Machine-learning estimates, not calculations

Cmcm HfGe2(001) on Pnnm CuSe2(010)
functional: ML-r2SCAN+rVV10
work of separation: 1.3 J/m²

cubic scandium trialuminide (110) deposited on hexagonal tungsten diselenide (0001)
functional: ML-r2SCAN+rVV10
remark: this method failed a lab check: work of separation
work of separation: 0.6 J/m²

Al(001) on Nb2C(01−11) (anti-CdI2 structure)
functional: ML-r2SCAN+rVV10
remark: this method has passed no lab check, and failed one on pairs that react
work of separation: 3.2 J/m²

gallium oxide (100) (β-gallia structure)/CuPd(110) interface
functional: ML-r2SCAN+rVV10
remark: this method failed a lab check: a work of adhesion's change between two substrates
work of separation: 1 J/m²

P6/mmm AlB2(0001) on R-3c InF3(10-14)
functional: ML-r2SCAN+rVV10
remark: this method failed a lab check: work of separation
work of separation: 1.8 J/m²

Y-terminated yttrium diboride (112̄1) (aluminium diboride type)/platinum(001) interface
functional: ML-r2SCAN+rVV10
remark: this method has passed no lab check, and failed one on pairs that react
work of separation: 4.2 J/m²

monoclinic Lu₂WO₆(001) deposited on cubic Cu₃VS₄(110)
functional: ML-r2SCAN+rVV10
work of separation: 1.2 J/m²

tetragonal Gd₂BiO₂(001) deposited on tetragonal indium(101)
functional: ML-r2SCAN+rVV10
work of separation: 1.6 J/m²

gallium nitride (101̄0) (wurtzite type)/platinum(111) interface
functional: ML-r2SCAN+rVV10
remark: this method failed its lab check
work of separation: 2.4 J/m²

cubic aluminum(100) deposited on orthorhombic copper diselenide (101)
functional: ML-r2SCAN+rVV10
work of separation: 1.6 J/m²

sodium fluoride (001) (rock salt type)/CuZn(110) interface
functional: ML-r2SCAN+rVV10
remark: this method failed a lab check: a work of adhesion's change between two substrates
work of separation: 0.4 J/m²

cubic thorium mononitride (100) deposited on cubic lithium chloride (100)
functional: ML-r2SCAN+rVV10
remark: this method failed a lab check: work of separation
work of separation: 1.1 J/m²

orthorhombic copper monotelluride (001) deposited on orthorhombic strontium hydride (100)
functional: ML-r2SCAN+rVV10
remark: this method failed a lab check: work of separation
work of separation: 0.3 J/m²

cubic osmium monosilicide (100) deposited on cubic indium antimonide (100)
functional: ML-r2SCAN+rVV10
work of separation: 2.5 J/m²

cubic lithium fluoride (100) deposited on orthorhombic InGaN₂(100) [wurtzite (11-20)]
functional: ML-r2SCAN+rVV10
work of separation: 0.5 J/m²

cubic cobalt(111) deposited on cubic potassium hexachloropalladate(IV) (111)
functional: ML-r2SCAN+rVV10
remark: this method failed a lab check: work of separation
work of separation: 1.5 J/m²

cubic HfRu(100) deposited on tetragonal Sr₃Ti₂O₇(001)
functional: ML-r2SCAN+rVV10
remark: this method failed a lab check: work of separation
work of separation: 1.5 J/m²

tetragonal ditantalum boride (001) deposited on orthorhombic nickel monoboride (010)
functional: ML-r2SCAN+rVV10
work of separation: 4.9 J/m²

hexagonal tungsten carbide (101̄0) deposited on orthorhombic germanium monosulfide (100)
functional: ML-r2SCAN+rVV10
remark: this method failed a lab check: work of separation
work of separation: 0.8 J/m²

tetragonal niobium arsenide (101) deposited on tetragonal silver gallium sulfide (110)
functional: ML-r2SCAN+rVV10
remark: this method failed a lab check: work of separation
work of separation: 1.7 J/m²

Fm-3m HgPo(100) on I4/mcm Hf2Ge(101)
functional: ML-r2SCAN+rVV10
work of separation: 2 J/m²

P63/mmc PdTe(0001) on P63/mmc Tc(0001)
functional: ML-r2SCAN+rVV10
work of separation: 3.2 J/m²

cubic niobium(110) deposited on rhombohedral KLaO₂(0001)
functional: ML-r2SCAN+rVV10
remark: this method failed a lab check: work of separation
work of separation: 0.4 J/m²

N-terminated molybdenum mononitride (112̄0) (δ-MoN type)/chromium(110) interface
functional: ML-r2SCAN+rVV10
remark: this method has passed no lab check, and failed one on pairs that react
work of separation: 3.4 J/m²

P-6m2 LiPd(10-11) on I-43d Cu15Si4(110)
functional: ML-r2SCAN+rVV10
work of separation: 2.9 J/m²

cubic terbium arsenide (100) deposited on tetragonal chromium dioxide (100)
functional: ML-r2SCAN+rVV10
work of separation: 1.9 J/m²

P-3m1 Ni2In3(0001) on I4/m Ti5Te4(100)
functional: ML-r2SCAN+rVV10
work of separation: 1.1 J/m²

orthorhombic Cr₃C(001) deposited on hexagonal niobium diboride (112̄0)
functional: ML-r2SCAN+rVV10
work of separation: 5.9 J/m²

cubic radium fluoride (111) deposited on hexagonal boron nitride (0001)
functional: ML-r2SCAN+rVV10
work of separation: 0.7 J/m²

orthorhombic cadmium diphosphide (100) deposited on rhombohedral calcium cyanamide (011̄2)
functional: ML-r2SCAN+rVV10
work of separation: 0.7 J/m²

cubic LiZn(100) deposited on hexagonal nickel antimonide (101̄1)
functional: ML-r2SCAN+rVV10
work of separation: 2.3 J/m²

cubic Co₂FeAl(110) deposited on cubic YPt₃(100)
functional: ML-r2SCAN+rVV10
work of separation: 4.2 J/m²